* Mg4N2S (Cmcm, No. 63), (130) surface, from the bulk band edges: ML-r²SCAN IP 4.22 eV
* MgSeO4 (Cmcm), Al on Mg's site: ML-r2SCAN with HSE06 band edges (remark: further charges may be stable) E(0/+) - E_VBM 3.93 eV
* a-HfSiAlON (21.2 at.% Hf, 9.3 at.% Si, 6.7 at.% Al, 46.5 at.% O and 16.3 at.% N): ML-r2SCAN+rVV10 (remark: a learned potential made the glass) ΔE_form -2.89 eV/atom
* ordered Zn0.5Cd0.4375Hg0.0625Se (P21, No. 4), (001) surface: ML-r2SCAN+rVV10 E_surf 0.51 J/m²
* WSeO6 (P-1, No. 2): ML-r²SCAN formation enthalpy -1.36 eV/atom
* interface between ZrTi and a-Al2O3: ML-r²SCAN (remark: a learned potential made the glass) work per unit area to separate the interface without relaxation 3.97 J/m²
* Cd(NH3)F2 (Cm, No. 8), migration of the F interstitial, ion charge: -1, path: the easiest: ML-r2SCAN on a learned potential's paths E_mig 0.23 eV
* orthorhombic Au2O3(100)/zircon-type CaCrO4(100) interface: ML-r2SCAN+rVV10 with HSE06 band edges valence band offset ΔEv (positive if lower in the substrate) 1.20 eV